To the reader: each result here is what a machine-learned model estimates the named functional would give, not a calculation or measurement. Some random noise has been added.

Within the ML-r²SCAN approximation, the relaxed work of separation (cost per unit area of detaching the film, with the impurity on the more favourable face) for Sn(100) on ZrN(001) with an amount of oxygen equivalent to 1 ML trapped beneath the film (remark: not checked against measurements) takes the value 0.3 J/m2.
For a system consisting of the interface between Sn(100) and MoB2(10-14) containing boron impurities at 8.6e14 cm⁻² (remark: not checked against measurements), the ML-r²SCAN work of adhesion (energy per area to part the interface into relaxed surfaces, leaving the impurity where the energy is lower) is 1.4 J/m2.
As for the CuAu(101)/Zr-terminated ZrB2(0001) boundary decorated with nitrogen at 3/4 monolayer coverage (remark: not checked against measurements), the relaxed interfacial work of separation with ML-r²SCAN comes out at about 1.3 J/m2.
The ML-r2SCAN+rVV10 data give the work of separation after relaxation for WB(112) coated with Au(111), with 4.3 atoms of fluorine per square nanometre at the boundary (remark: this method has passed no lab check, and failed one on pairs that react) as 1.2 J/m2.
ML-r²SCAN | La(111) deposited over an amount of chlorine equivalent to 1.33 ML on Hf-terminated HfB2(0001) (remark: not checked against measurements) | relaxed work of adhesion | about 0.7 J/m2
Turning to the Ag(001)/TaSi2(11-21) stack with chlorine impurities at 1.1e15 cm⁻² between the layers (remark: not checked against measurements), the ML-r²SCAN relaxed film-substrate work of separation amounts to about 0.3 J/m2.
If you need the work of separation after relaxation for Ag(001) on rutile-type GeO2(100) with 4.0 atoms of chlorine per square nanometre trapped beneath the film (remark: this method failed a lab check: a work of adhesion's change between two substrates), ML-r2SCAN+rVV10 gives about 0.53 J/m2.
ML-r²SCAN predicts the relaxed adhesion energy (work per area to split the interface, minimized over which surface keeps the impurity) for the Ti(0001)-on-ScN(001) interface carrying 1/2 ML of boron (remark: not checked against measurements) to be 2.6 J/m2.
The relaxed adhesion energy (work per area to split the interface, minimized over which surface keeps the impurity) for the Ta(110)/TiO2-terminated SrTiO3(001) boundary decorated with fluorine at a coverage of 1/2 ML (remark: this method failed a lab check: a work of adhesion's change between two substrates), according to ML-r2SCAN+rVV10, is 1.28 J/m2.
The ML-r²SCAN result for the relaxed adhesion energy (work per area to split the interface, minimized over which surface keeps the impurity) of a film of Cu(001) on MoSi2(001) with boron at 11.7 atoms per nm² at the interface (remark: not checked against measurements) is 2.5 J/m2.
Going by ML-r2SCAN+rVV10, the relaxed work of adhesion for an overlayer of Mo(110) on CaO(110) with hydrogen at a coverage of 0.44 ML at the buried interface (remark: this method failed a lab check: a work of adhesion's change between two substrates) should be 1.3 J/m2.
Next is Ir(111) on Al-terminated Ti3AlC2(0001) with 5.3 oxygen atoms per square nanometre trapped beneath the film (remark: this method has passed no lab check, and failed one on pairs that react), where ML-r2SCAN+rVV10 puts the relaxed adhesion energy (work per area to split the interface, minimized over which surface keeps the impurity) at about 4.2 J/m2.
Going by ML-r²SCAN, the film-substrate work of separation (including relaxation, with the impurity remaining on the surface where it is more stable) for Ni(111) on Hf-terminated SrHfO3(101) with 10.5 zirconium atoms per square nanometre trapped beneath the film (remark: not checked against measurements) should be 1.65 J/m2.
For a layer of Ta(110) on a substrate of YOF(0001) with 8.1 nitrogen atoms per square nanometre sandwiched between them (remark: this method failed a lab check: a work of adhesion's change between two substrates), we find the ML-r2SCAN+rVV10 relaxed film-substrate work of separation to be 0.6 J/m2.
Next is Ga(010) in contact with MgF2(110) across an interface containing 6.7e14 atoms/cm² of oxygen (remark: not checked against measurements), where ML-r²SCAN puts the relaxed separation energy per unit area at 0.9 J/m2.
Method: ML-r²SCAN; property: work of separation (relaxed separated slabs minus the joined interface, per unit area, with the impurity on its preferred side); structure: Rh(001) on polar orthorhombic hafnia-type ZrO2(100) with fluorine impurities at 6.8e14 cm⁻² between them (remark: not checked against measurements); value: 1.72 J/m2.
